Surrogate-model predictions

{"compound": "monoclinic ZrO₂", "space_group": "P2₁/c", "system": "N-on-O substitution neighboring a Zr monovacancy", "method": "ML-estimated HSE06", "remark": "shallow levels aren't counted", "triple acceptor level (−2/−3) above E_v [eV]": 2.9}
{"compound": "baddeleyite-type HfO₂", "system": "Cu-on-Hf substitution neighboring a Sr-on-Hf substitution", "method": "surrogate HSE06", "association energy for Cu_{Hf}⁻¹ + Sr_{Hf}⁻² -> (Cu_{Hf}-Sr_{Hf})⁻³ (positive means attraction) [eV]": 0.58}
{"compound": "3C-SiC", "space_group": "F-43m", "system": "Pd on C's site next to Pd on Si's site", "method": "ML-estimated HSE06", "association energy for Pd_{C}⁺¹ + Pd_{Si}⁻¹ -> (Pd_{C}-Pd_{Si})⁰ (positive means attraction) [eV]": 2.47}